Output of a DFT surrogate for real and hypothetical materials.

[an ML model of a dielectric-dependent hybrid + spin-orbit coupling] potassium niobate/lead titanate heterojunction on a (001) KTaO3 substrate (remark: this method failed a lab check): valence band offset (first layer relative to the second layer) = -0.99 eV
[ML-HSE06] molybdenum iron phosphide MoFe2P12 (Pbcn), point defect S_P (remark: further charges may be stable): (+/0) defect level above the top of the valence band = 0.58 eV
[ML-r2SCAN+rVV10] LaMgFe4 (F-43m), (111) surface: work function = 3.08 eV
[ML-r2SCAN] ruthenium technetium fluoride RuTcF6 (Fm-3m): formation enthalpy = -2.06 eV/atom